amorphous zirconium yttrium silicon oxide (Zr0.6Y0.3Si0.1O1.85); ML-r2SCAN with HSE06's shift (remark: a learned potential made the glass; this method failed a lab check); predicted Tauc gap: 5.27 eV
amorphous lanthanum zirconium strontium titanium oxide (La0.64Zr0.18Sr0.11Ti0.07O1.57); ML-r2SCAN with HSE06's shift (remark: a learned potential made the glass; this method failed a lab check); predicted Tauc gap: 4.81 eV
amorphous Al66Si34 oxynitride with 50% N; ML-r2SCAN with HSE06's shift (remark: a learned potential made the glass; this method failed a lab check); predicted Tauc gap: 4.76 eV
amorphous Hf77Fe23 oxynitride with 6% N; ML-r2SCAN with HSE06's shift (remark: a learned potential made the glass; this method failed a lab check); predicted Tauc gap: 4.02 eV
amorphous Al58Ta42 oxide; ML-r2SCAN with HSE06's shift (remark: a learned potential made the glass; this method failed a lab check); predicted Tauc gap: 4.92 eV
amorphous W oxide; ML-r2SCAN with HSE06's shift (remark: a learned potential made the glass; this method failed a lab check); predicted Tauc gap: 3.90 eV
a-Si27.6Ba14.2O36.1N22.1; ML-r2SCAN with HSE06's shift (remark: a learned potential made the glass; this method failed a lab check); predicted Tauc gap: 4.57 eV
amorphous Si48Ti34N18 oxide; ML-r2SCAN with HSE06's shift (remark: a learned potential made the glass; this method failed a lab check); predicted Tauc gap: 4.35 eV
a-Al25.3Sr11.1B6.4O54.3N2.9; ML-r2SCAN with HSE06's shift (remark: a learned potential made the glass; this method failed a lab check); predicted Tauc gap: 5.30 eV
amorphous Si56Al44 oxynitride with 26% N; ML-r2SCAN with HSE06's shift (remark: a learned potential made the glass; this method failed a lab check); predicted Tauc gap: 5.56 eV
a-(Ti0.68Ge0.32)O2; ML-r2SCAN with HSE06's shift (remark: a learned potential made the glass; this method failed a lab check); predicted Tauc gap: 4.23 eV
amorphous Ge30Si24Se34Te12; ML-r2SCAN with HSE06's shift (remark: a learned potential made the glass; this method failed a lab check); predicted Tauc gap: 0.98 eV